Estimates for ideal, clean interfaces

Ta2Si(211)/HgCdO2(11-1) was studied in ML-predicted r²SCAN+rVV10 (remark: this method failed a lab check: work of separation), where its ideal work of separation (W_sep) equals 2.9 J m⁻².

Within ML-predicted r²SCAN+rVV10, Ta3B2(110)/Nb3B2(110) is found to have an ideal work of separation (W_sep) of 7.7 J m⁻².

Within ML-predicted r²SCAN+rVV10, Ga2AsP(100) [zincblende (110)]/Cu2CdSnTe4(101) is found to have an ideal work of separation (W_sep) of 0.7 J m⁻².

Within ML-predicted r²SCAN+rVV10, Pm-3m BaNbO3(100) on Fm-3m NdN(100) (remark: this method failed a lab check: work of separation) is found to have an ideal work of separation (W_sep) of 1.9 J m⁻².

Within ML-predicted r²SCAN+rVV10, ScB12(100)/Gd2BiO2(001) is found to have an ideal work of separation (W_sep) of 3.1 J m⁻².

Within ML-predicted r²SCAN+rVV10, rhombohedral InSe(0001)/ZnF2(110) is found to have an ideal work of separation (W_sep) of 0.3 J m⁻².

BaCu2S2(100)/Al6Ge5(10-11) was studied in ML-predicted r²SCAN+rVV10, where its ideal work of separation (W_sep) equals 1.6 J m⁻².

CoGe(100)/V3Sn(100) was studied in ML-predicted r²SCAN+rVV10, where its ideal work of separation (W_sep) equals 4 J m⁻².

R-3m PtCoO2(01-12) on Pnma SrH2(011) was studied in ML-predicted r²SCAN+rVV10 (remark: this method failed a lab check: work of separation), where its ideal work of separation (W_sep) equals 1.8 J m⁻².

Within ML-predicted r²SCAN+rVV10, LaRh2(111)/PtTe2(0001) is found to have an ideal work of separation (W_sep) of 1.8 J m⁻².

Within ML-predicted r²SCAN+rVV10, MoN(10-10)/RuS2(100) (remark: this method failed a lab check: work of separation) is found to have an ideal work of separation (W_sep) of 1.8 J m⁻².

Within ML-predicted r²SCAN+rVV10, Mo2N(100)/In(101) is found to have an ideal work of separation (W_sep) of 2 J m⁻².

Os(10-11)/ScGe(001) was studied in ML-predicted r²SCAN+rVV10, where its ideal work of separation (W_sep) equals 4 J m⁻².

P63/mmc ZrNi3(10-11) on Fm-3m VH2(111) was studied in ML-predicted r²SCAN+rVV10, where its ideal work of separation (W_sep) equals 3.4 J m⁻².

monoclinic MoO2(010)/tetragonal BaTiO3(100) was studied in ML-predicted r²SCAN+rVV10 (remark: this method failed a lab check: work of separation), where its ideal work of separation (W_sep) equals 1.4 J m⁻².

Co2MnSi(211)/ScRh3(100) was studied in ML-predicted r²SCAN+rVV10, where its ideal work of separation (W_sep) equals 4.3 J m⁻².